Machine-learning estimates, not calculations

According to estimated r2SCAN+rVV10, L12 Ni3Si(111) on top of tetragonal SrAu2O4(110) (remark: this method failed a lab check: work of separation) has a work of separation W_sep of 3.29 J m-2.

According to estimated r2SCAN+rVV10, L12 VIr3(111) on top of β-Mg2Si(111) (remark: this method failed a lab check: work of separation) has a work of separation W_sep of 2.57 J m-2.

According to estimated r2SCAN+rVV10, Fm-3m PtSn2(111) on Cmcm YGe3(001) has a work of separation W_sep of 1.23 J m-2.

At the estimated r2SCAN+rVV10 level, P213 CoSi(100) on Im-3m Fe(110) shows a work of separation W_sep of 3.95 J m-2.

At the estimated r2SCAN+rVV10 level, Pm-3m HfRu(110) on F-43m BN(110) (remark: this method failed a lab check: work of separation) shows a work of separation W_sep of 2.86 J m-2.

At the estimated r2SCAN+rVV10 level, rhombohedral KLaO2(0001) on top of monoclinic GdNbO4(22-1) shows a work of separation W_sep of 0.54 J m-2.

According to estimated r2SCAN+rVV10, cubic ZrRu(100) on top of tetragonal TiSb2(112) has a work of separation W_sep of 3.49 J m-2.

According to estimated r2SCAN+rVV10, Fd-3m LiZn(111) on P63/mmc MoSe2(0001) (remark: this method failed a lab check: work of separation) has a work of separation W_sep of 0.69 J m-2.